1. La$_6$Zn$_6$In$_3$Ga$_2$Bi (P2/m): ML-r2SCAN bulk modulus 60 GPa
2. Cu$_6$Zn$_8$Ge (R-3), neutral point defect $\mathrm{V_{Ge}}$, Ge-rich limit: ML-r2SCAN defect formation energy 0.85 eV